Fm-3m LiF(100) on Fm-3m SrS(100) by ML-r2SCAN+rVV10 (remark: this method failed a lab check) -> ideal work of separation (W_sep) 0.33 J/m2
BN (0001) (P63/mmc) on top of Al2O3 (0001) (R-3c) by ML-r2SCAN+rVV10 (remark: this method failed a lab check) -> ideal work of separation (W_sep) 0.51 J/m2
Cu2ZnSnSe4 (100) (I-4) on top of GdAlO3 (100) (Pnma), lattice match 2 by ML-r2SCAN+rVV10 (remark: this method failed a lab check) -> ideal work of separation (W_sep) 0.63 J/m2
Au (111) (Fm-3m) on top of BaWO4 (001) (I41/a) by ML-r2SCAN+rVV10 (remark: this method failed a lab check) -> ideal work of separation (W_sep) 0.51 J/m2
Cu (111) (Fm-3m) on top of CdS (110) (F-43m) by ML-r2SCAN+rVV10 (remark: this method failed a lab check) -> ideal work of separation (W_sep) 1.29 J/m2
R-3c ZnCO3(10-14) on Fd-3m Ge(100), fit 3 by ML-r2SCAN+rVV10 (remark: this method failed a lab check) -> ideal work of separation (W_sep) 0.62 J/m2
LiGa (100) (Fd-3m) on top of CaSnO3 (001) (Pnma) by ML-r2SCAN+rVV10 (remark: this method failed a lab check) -> ideal work of separation (W_sep) 1.82 J/m2
TiW (110) (Fd-3m) [bcc (110)] on top of HfZrO4 (001) (P-1) [baddeleyite (001)] by ML-r2SCAN+rVV10 (remark: this method failed a lab check) -> ideal work of separation (W_sep) 2.70 J/m2